Estimates, from a fitted model

ML-estimated ΔH_f [eV/at.]
MgSb = -0.37
CrSO<sub>4</sub> = -1.83
YLuS<sub>3</sub> = -2.34
Ge4Ag12S13 = -0.27
Ta<sub>5</sub>Ge<sub>3</sub> = -0.40
SbPt<sub>3</sub> = -0.33
TiCo<sub>2</sub>O = -1.21
Cs<sub>2</sub>GeBr<sub>6</sub> = -1.38
P21/c CoBr3 = -0.59
Nd2NI3 = -1.74
SrCd<sub>2</sub>Se<sub>3</sub> = -1.23
La<sub>2</sub>Tc<sub>2</sub>O<sub>7</sub> = -2.75
IrAu = 0.24
Zr<sub>0.7</sub>Ti<sub>0.3</sub>Se<sub>2</sub> = -1.40
Cd<sub>2</sub>Si = 0.02
vacancy-ordered double perovskite TiRb2I6 = -1.26